crystal, theory, remark, result
"InAsSb (Sb content 12.5%)/InAlAs (In content 62.5%), (001) orientation, at the in-plane lattice constant of GaSb", ML-HSE06 + SOC, this method failed a lab check, conduction band offset of In0.625Al0.375As with respect to InAs0.875Sb0.125 0.46 eV
"In0.1875Al0.75Ga0.0625As/In0.4375Al0.4375Ga0.125As, (001) orientation, at the in-plane lattice constant of GaAs", ML-HSE06 + SOC, this method failed a lab check, conduction band offset of In0.4375Al0.4375Ga0.125As with respect to In0.1875Al0.75Ga0.0625As -0.15 eV
"In0.625Al0.375As0.5Sb0.5/InPSb (Sb content 37.5%), (001) orientation, at the in-plane lattice constant of Al0.5625Ga0.4375Sb", ML-HSE06 + SOC, this method failed a lab check, conduction band offset of InP0.625Sb0.375 with respect to In0.625Al0.375As0.5Sb0.5 -0.31 eV
In0.5625Al0.4375Sb/AlAs on In0.75Al0.25Sb(001), ML-HSE06 + SOC, this method failed a lab check, conduction band offset of AlAs with respect to In0.5625Al0.4375Sb -0.59 eV
"InGaP (In content 50%)/AlP, (001) orientation, at the in-plane lattice constant of Al0.8125Ga0.1875P", ML-HSE06 + SOC, this method failed a lab check, conduction band offset of AlP with respect to In0.5Ga0.5P -0.44 eV
"Al0.375Ga0.625As0.9375P0.0625/AlAs, (001) orientation, at the in-plane lattice constant of AlAs", ML-HSE06 + SOC, this method failed a lab check, conduction band offset of AlAs with respect to Al0.375Ga0.625As0.9375P0.0625 -0.20 eV
"Hg0.5625Mg0.4375S0.625Se0.375/AlAsP (P content 75%), (001) orientation, at the in-plane lattice constant of In0.25Al0.75As", ML-HSE06 + SOC, this method failed a lab check, conduction band offset of AlAs0.25P0.75 with respect to Hg0.5625Mg0.4375S0.625Se0.375 0.66 eV
"InAsP (P content 6.25%)/InAsP (P content 18.75%), (110) orientation, at the in-plane lattice constant of AlSb", ML-HSE06 + SOC, this method failed a lab check, conduction band offset of InAs0.8125P0.1875 with respect to InAs0.9375P0.0625 0.02 eV
"AlGaSb (Al content 12.5%)/InP, (001) orientation, at the in-plane lattice constant of InAs", ML-HSE06 + SOC, this method failed a lab check, conduction band offset of InP with respect to Al0.125Ga0.875Sb -0.55 eV
"Al0.625Ga0.375As0.8125Sb0.1875/Al0.8125Ga0.1875As0.625Sb0.375, (001) orientation, at the in-plane lattice constant of GaAs", ML-HSE06 + SOC, this method failed a lab check, conduction band offset of Al0.8125Ga0.1875As0.625Sb0.375 with respect to Al0.625Ga0.375As0.8125Sb0.1875 -0.13 eV
"GaAsSb (Sb content 31.25%)/Al0.25Ga0.75As0.9375Sb0.0625, (001) orientation, at the in-plane lattice constant of GaAs", ML-HSE06 + SOC, this method failed a lab check, conduction band offset of Al0.25Ga0.75As0.9375Sb0.0625 with respect to GaAs0.6875Sb0.3125 0.09 eV
"InAs/InGaAs (In content 68.75%), (001) orientation, at the in-plane lattice constant of ZnTe", ML-HSE06 + SOC, this method failed a lab check, conduction band offset of In0.6875Ga0.3125As with respect to InAs 0.03 eV